In place of calculations or measurements, all entries below give a machine-learned model's estimate of what the named method would yield. Some random noise has been added.

For Nb at an interstitial site at the boundary between Si(111) and a film of TaCr2 (relaxed from COD 1527318) (remark: an idealized interface), we find the ML-DFT (r2SCAN) best-site segregation energy (interface minus semiconductor interior) to be -2.9 eV.
For Y2O3 on SiGe(001) with the B interstitial at the interface (remark: an idealized interface; a learned potential made the glass), the segregation energy (negative when the best interface site is more stable than a site inside the semiconductor) at the ML-DFT (r2SCAN) level of theory is -2.1 eV.
As for RhSi on SiGe(001) with a substitutional N atom at the interface (remark: an idealized interface), the energy of segregation (dopant at the optimal interface site minus dopant in the semiconductor) with ML-DFT (r2SCAN) comes out at -3.7 eV.
If ML-DFT (r2SCAN) is used for substitutional Zn where ScGe (CrB type) meets Si(110) (remark: an idealized interface), the resulting segregation energy (energy change on moving the dopant from inside the semiconductor to its most stable interface site) is about -2.6 eV.
The minimum segregation energy (interface minus semiconductor interior, at the most favourable site) that ML-DFT (r2SCAN) assigns to the Er/Si(110) heterointerface hosting one Mg atom in place of a host Si atom (remark: an idealized interface) is about -4.3 eV.
The short answer is that the ML-DFT (r2SCAN) interfacial segregation energy for the Ti interstitial at the junction of ScGa2 and Si(001) (remark: an idealized interface) is -0.9 eV.
Note that the ML-DFT (r2SCAN) segregation energy (final minus initial energy as the dopant leaves the semiconductor interior for the best interface site) for a single Zn interstitial at the junction of LaSi and Ge(110) (remark: an idealized interface) is -2.5 eV.
